NiAl(110) contact to single-layer SnSe2
functional: ML-r2SCAN+rVV10 with HSE06 band edges
remark: this method failed a lab check
electron Schottky barrier: 0.36 eV

Ag(110) contact to single-layer GeSe
functional: ML-r2SCAN+rVV10 with HSE06 band edges
remark: this method failed a lab check
electron Schottky barrier: 0.74 eV

Sb(0001) contact to single-layer GeS
functional: ML-r2SCAN+rVV10 with HSE06 band edges
remark: this method failed a lab check
electron Schottky barrier: 1.16 eV

NbC(100) contact to single-layer BiOBr
functional: ML-r2SCAN+rVV10 with HSE06 band edges
remark: this method failed a lab check
electron Schottky barrier: -0.55 eV